None of the values below was calculated or measured; each is a machine-learned estimate of what the named method would yield. Some random noise has been added.

This section concerns Te on O's site next to interstitial Ta in rutile GeO2 (P42/mnm), whose E_bind for neutral pair from neutral constituents (energy cost of separating the pair) in ML-estimated HSE06 is about -0.3 eV.
For Cr at an interstitial site held at a cluster of one S substituted next to a vacancy in diamond-cubic Ge (remark: all defects neutral), we find the ML-estimated HSE06 stepwise interstitial binding energy to be 2.85 eV.
Going by ML-estimated HSE06, the interstitial detachment energy (cost of moving the added interstitial far from the cluster, all species neutral) for an extra Mn atom between lattice sites held at a monovacancy with two Ga substituted in its first shell in diamond cubic Si (Fd-3m) should be 2.5 eV.
With ML-estimated r2SCAN, the best-site segregation energy for one Bi atom in place of a host Si atom in the interfacial region of RhGa/SiGe(110) (remark: an idealized interface) is about -1.3 eV.
ML-estimated HSE06 puts the pairing energy for neutral pair from neutral constituents (positive if bound) for interstitial Hf next to interstitial Li in zinc-blende SiGe (F-43m, an ordered alloy) at about 0.9 eV.
The interfacial dopant segregation energy for a single Na interstitial at the buried interface of TaGe2-covered Si(100) (remark: an idealized interface), according to ML-estimated r2SCAN, is -1.1 eV.
With the ML-estimated r2SCAN functional, the minimum segregation energy (interface minus semiconductor interior, at the most favourable site) for the NbC/SiGe(110) interface with the Cu interstitial (remark: an idealized interface) works out to -2.0 eV.
In this work, the work of adhesion (energy per area to part the interface into relaxed surfaces, leaving the impurity where the energy is lower) for a layer of Sb(0001) on a substrate of FeB-structured TiSi(210) with 1.33 ML of B sandwiched between them (remark: not checked against measurements) at the ML-estimated r2SCAN level is 0.9 J m⁻².
The predicted E_bind (neutral defects, positive if bound) for a Li dopant on a Si site complexed with interstitial Mn (Li_{Si}–Mnᵢ) in 3C-silicon carbide (F-43m, cubic), using ML-estimated HSE06, is 4.1 eV.
Question: For the TiN(001)/rock salt-structured MgO(110) boundary decorated with H at a dose of 4.0e14 cm^-2 (remark: this method failed a lab check: a work of adhesion's change between two substrates), what is the relaxed film-substrate work of separation in ML-estimated r²SCAN+rVV10? Answer: 1.4 J m⁻².
Estimated complex binding energy for neutral defects (positive = bound) for an arsenic dopant on a phosphorus site complexed with a tellurium dopant on a phosphorus site in GaP (gallium phosphide) (ML-estimated HSE06): about 0.42 eV.
ML-estimated r2SCAN best-site segregation energy (interface minus semiconductor interior) for an interstitial S atom at an interface site in the Lu/Si(111) stack (remark: an idealized interface): -3.33 eV.
The table lists the ML-estimated r²SCAN+rVV10 relaxed work of separation for the RuAl(110)/α-MoB-structured WB(112) boundary decorated with H at 11.7 atoms per nm² (remark: this method has passed no lab check, and failed one on pairs that react) as 2.5 J m⁻².
The ML-estimated HSE06 value of the neutral complex binding energy for the P-on-Mo substitution and an empty Mo lattice site side by side in ML MoSe2 is 1.71 eV.
The predicted segregation energy (negative when the best interface site is more stable than a site inside the semiconductor) for Rh (fcc) on Si(111) with a substitutional As atom at the interface (remark: an idealized interface), using ML-estimated r2SCAN, is -0.60 eV.
In the case of the Zn interstitial at an interface site in the Ta2Co/Si(100) stack (remark: an idealized interface), the minimum segregation energy (interface minus semiconductor interior, at the most favourable site) from ML-estimated r2SCAN is -2.2 eV.
If you need the minimum segregation energy (interface minus semiconductor interior, at the most favourable site) for an extra O atom between lattice sites at the TaYO4/Si(100) interface (remark: an idealized interface; a learned potential made the glass), ML-estimated r2SCAN gives about -1.2 eV.
